Estimates, from a fitted model

Columns: ML-estimated E_g [eV]; ML-estimated modulus of compression [GPa]; ML-estimated thermal conductivity [W/(cm K)]; ML-estimated enthalpy of formation ΔH_f [eV per atom]
NaEuGeS4: 1.9 33.7 0.0146 -1.30
monoclinic Ga1.99Cu0.01O3 (C2/m): 4.7 186 0.155 -2.26
Ca0.4SmMg3.6B3O10: 6.3 132 0.0267 -3.13
Ba2As3Pb6I3O23: 3.6 49.6 0.0074 -1.45
Cd0.95Hg0.05Se: 1.5 52 0.0332 -0.70
RbSb(SO4)2: 4.6 22.8 0.0149 -1.67
NaZnSbS3: 2.2 27.6 0.0091 -0.78
Ba3Sn0.4Sb2.6Se8: 1.1 31.9 0.00481 -1.15